Estimates for ideal, clean interfaces

bcc W(110) on a tetragonal YSi2(001) substrate
functional: estimated r2SCAN+rVV10
work of separation: 3.94 J/m²

tetragonal Ba2Nb5O9(001) on a fcc Ag(100) substrate
functional: estimated r2SCAN+rVV10
work of separation: 1.2 J/m²

cubic NiAl(111) on a hexagonal La(0001) substrate
functional: estimated r2SCAN+rVV10
work of separation: 3.47 J/m²

tetragonal MnGa(001) on a zircon-type NbBO4(110) substrate
functional: estimated r2SCAN+rVV10
remark: this method failed a lab check: work of separation
work of separation: 2.08 J/m²

bcc Cr(100) on a spinel MgIn2S4(100) substrate
functional: estimated r2SCAN+rVV10
remark: this method failed a lab check: work of separation
work of separation: 1.96 J/m²

fcc Au(110) on a rhombohedral PdCoO2(0001) substrate
functional: estimated r2SCAN+rVV10
work of separation: 3.24 J/m²

orthorhombic W2C(101) on a monoclinic Ni5Ge3(100) substrate
functional: estimated r2SCAN+rVV10
work of separation: 4.69 J/m²

orthorhombic AuSn4(110) on a tetragonal Ba3In2O6(001) substrate
functional: estimated r2SCAN+rVV10
remark: this method failed a lab check: work of separation
work of separation: 0.91 J/m²

monoclinic BiVO4(010) on a cubic Cs2PtCl6(100) substrate
functional: estimated r2SCAN+rVV10
work of separation: 0.22 J/m²

cubic TiRu(100) on a rhombohedral Bi(0001) substrate
functional: estimated r2SCAN+rVV10
work of separation: 2.36 J/m²

δ-NbN(100) on a tetragonal Mo3B2(100) substrate
functional: estimated r2SCAN+rVV10
work of separation: 4.56 J/m²

Fm-3m LaH2(111) on R-3m PtCoO2(01-12)
functional: estimated r2SCAN+rVV10
work of separation: 2.73 J/m²

orthorhombic Y4C5(010) on a cubic ZnS(111)A substrate
functional: estimated r2SCAN+rVV10
remark: this method failed a lab check: work of separation
work of separation: 2.25 J/m²

rock-salt NdS(100) on a fcc Pt(111) substrate
functional: estimated r2SCAN+rVV10
work of separation: 2.96 J/m²

fcc Cu(111) on a rhombohedral B13C2(0001) substrate
functional: estimated r2SCAN+rVV10
work of separation: 3.24 J/m²

MAX-phase V2GaC(0001) on an orthorhombic SrSn(001) substrate
functional: estimated r2SCAN+rVV10
work of separation: 2.1 J/m²

cubic HfRu(110) on a tetragonal HgCdTe2(100) [zincblende (110)] substrate
functional: estimated r2SCAN+rVV10
remark: this method failed a lab check: work of separation
work of separation: 2.05 J/m²

cubic YPt3(111) on an orthorhombic W2C(010) substrate
functional: estimated r2SCAN+rVV10
work of separation: 4.4 J/m²

cubic GaSb(110) on a monoclinic Nb2O5(100) substrate
functional: estimated r2SCAN+rVV10
work of separation: 0.3 J/m²

P-6m2 ZrTe(10-10) on Fm-3m BaO(100)
functional: estimated r2SCAN+rVV10
remark: this method failed a lab check: work of separation
work of separation: 0.45 J/m²

cubic GeTe(100) on a hexagonal Li3As(10-11) substrate
functional: estimated r2SCAN+rVV10
work of separation: 0.94 J/m²

α-V2C(111) on a trigonal Ta2C(01-11) substrate
functional: estimated r2SCAN+rVV10
work of separation: 4.48 J/m²

Mg(0001)/ThO2(110) (fluorite type) stack
functional: estimated r2SCAN+rVV10
remark: this method failed a lab check: a work of adhesion's change between two substrates
work of separation: 0.82 J/m²

orthorhombic Sc2Te3(001) on a tetragonal ZnSnAs2(110) substrate
functional: estimated r2SCAN+rVV10
work of separation: 0.99 J/m²

rhombohedral Bi(0001) on a trigonal La2O3(01-11) substrate
functional: estimated r2SCAN+rVV10
remark: this method failed a lab check: work of separation
work of separation: 0.39 J/m²

orthorhombic V3B4(001) on an α-MoB(001) substrate
functional: estimated r2SCAN+rVV10
work of separation: 5.77 J/m²

cubic LaMg(110) on a tetragonal CuGaSe2(110) substrate
functional: estimated r2SCAN+rVV10
remark: this method failed a lab check: work of separation
work of separation: 1.96 J/m²

RuAl(110)/NiSi2(110) (fluorite type) stack
functional: estimated r2SCAN+rVV10
remark: this method has passed no lab check, and failed one on pairs that react
work of separation: 4.12 J/m²

γ′-Cu3Al(001) on a hexagonal Li3P(10-10) substrate
functional: estimated r2SCAN+rVV10
remark: this method failed a lab check: work of separation
work of separation: 1.33 J/m²

Im-3m Cr(111) on P63/mmc SrCuAs(0001)
functional: estimated r2SCAN+rVV10
remark: this method failed a lab check: work of separation
work of separation: 1.7 J/m²

B2 TiRe(100) on an orthorhombic Mo2C(010) substrate
functional: estimated r2SCAN+rVV10
work of separation: 5.59 J/m²

scheelite-type CaZnF4(112) on a rhombohedral Bi2Te3(0001) substrate
functional: estimated r2SCAN+rVV10
work of separation: 0.26 J/m²